Machine-learning estimates, not calculations

ML-predicted HSE06 run on monoclinic HfO2, (In_Hf–La_Hf) defect complex (remark: shallow levels aren't counted) finished: transition level ε(+/0) measured down from the CBM = 5.34 eV
ML-estimated HSE06 run on InGaZnO4 (space group P2/m), (Ga_In–Sn_Zn) defect complex, chemically ordered alloy (remark: shallow levels aren't counted) finished: transition level ε(2+/+) measured from the VBM = 2.97 eV
estimated HSE06 run on diamond cubic Si (space group Fd-3m), Ge on Si's site next to Pd on Si's site (remark: shallow levels aren't counted) finished: transition level ε(2+/+) measured from the VBM = 0.02 eV
ML-HSE06 run on CuAu-I ordered InGaAs2 (space group P-4m2), Ti on In's site next to interstitial K, an ordered alloy finished: pairing energy for (Ti_In–K_i)^•• formed from Ti_In^• + K_i^• (positive = bound) = -0.27 eV